formula & symmetry & method & cohesive energy with spin-orbit coupling [eV/atom] \\
\hline
ZrTeSe & R3m & ML-r2SCAN+rVV10 & 4.86 \\
Ca$_{3}$Pt$_{2}$Bi$_{4}$ & C2/c, No. 15 & ML-r2SCAN+rVV10 & 3.52 \\
Cs$_{2}$Ba$_{4}$Ta$_{5}$B$_{3}$O$_{22}$ & C2/c, No. 15 & ML-DFT-r2SCAN & 6.64 \\
Mg$_{5}$Zn$_{5}$Sb$_{3}$As$_{3}$F$_{2}$ & P2$_{1}$, No. 4 & ML-r2SCAN+rVV10 & 2.92 \\
SrZn$_{10}$Ni$_{4}$IrOs$_{12}$ & Immm, No. 71 & ML-DFT-r2SCAN & 4.67 \\
RbNbV$_{2}$O$_{8}$ & Pnma, No. 62 & ML-DFT-r2SCAN & 5.94 \\
C$_{10}$H$_{14}$MnO$_{9}$ & P$\bar{1}$, No. 2 & ML-r2SCAN+rVV10 & 4.83 \\
Ca$_{4}$BiS$_{2}$ & Cmcm, No. 63 & ML-r2SCAN+rVV10 & 4.16 \\